Estimates, from a fitted model

For each compound: ML-estimated highest zone-centre phonon frequency [cm^-1]; ML-estimated volume per atom [Å³]; ML-estimated Debye temperature Θ_D [K]; ML-estimated linear thermal expansion coefficient [ppm/K]; ML-estimated thermal conductivity [W/(m K)]
AgF<sub>6</sub>GdRb<sub>2</sub> is 470 18.5 222 19.8 0.93
AuGaGe is 190 18.5 202 16.4 24.0
sodium hexachlorostannate(IV) (Na<sub>2</sub>SnCl<sub>6</sub>) is 320 26 180 33.8 1.12
AgBiF<sub>6</sub>K<sub>2</sub> is 470 18.2 218 20.6 0.67
ErCBr is 1400 21 191 18.3 14.2
AsNi<sub>2</sub>O<sub>6</sub>Sc is 790 10.5 586 9.2 5.9
RbAuI4 is 190 41 97.8 38.7 0.438
Mg<sub>2</sub>As<sub>1.59</sub>P<sub>0.41</sub>O<sub>7</sub> is 1100 11.6 552 7.1 3.68
H<sub>4</sub>O<sub>11</sub>S<sub>2</sub>Zn<sub>3</sub> is 2900 10.0 417 12.0 1.97
Au<sub>2</sub>B<sub>3</sub>Li<sub>3</sub> is 1000 11.9 346 15.9 32.2
Ga4Nd0.5Sm1.5S9 is 400 21 301 11.7 1.05
ILaSe is 180 34 173 17.0 0.97
MgO<sub>6</sub>Pb<sub>2</sub>Se is 870 14.1 287 15.0 1.40
BiF<sub>4</sub>K is 400 16.1 255 25.7 1.03
K<sub>9</sub>Mo<sub>2</sub>Se<sub>16</sub>V<sub>3</sub> is 400 29 157 26.4 0.76
ScRu2Si2 is 460 15.0 422 9.0 20.7
Nd<sub>0.97</sub>Sm<sub>0.03</sub>ScO<sub>3</sub> is 670 12.9 519 8.6 3.11
CaH<sub>2</sub>CBrO<sub>3</sub> is 3300 12.5 322 20.9 1.73
Cs2Mn3Ag2O8 is 690 15.6 255 13.7 1.36
Cs2PtO2 is 540 22 186 21.8 1.57
Na3Zr2AlSi2Te11 is 430 31 161 20.0 0.62
Ba4P2BrN7 is 1300 18.2 298 13.8 2.29
CCdCsFO<sub>3</sub> is 1500 16.0 270 16.8 1.45
O<sub>4</sub>PbZn<sub>2</sub> is 620 12.3 340 8.5 4.27